Surrogate-model predictions

Task: estimate the ML-estimated r2SCAN+rVV10 result for ilmenite-type MgTiO$_3$ (0001) with a K (110) overlayer (remark: this method failed a lab check: a work of adhesion's change between two substrates).
Answer: reversible work per unit area to separate the interface into two free surfaces 1 J/m2